Surrogate-model predictions

Within estimated r2SCAN+rVV10, Cu₃Au (100) [Pm3̄m] on a cesium hexachlorostannate (111) [Fm3̄m] substrate (remark: this method failed a lab check: work of separation) is found to have a work per unit area to separate the interface into two free surfaces of 1.06 J/m².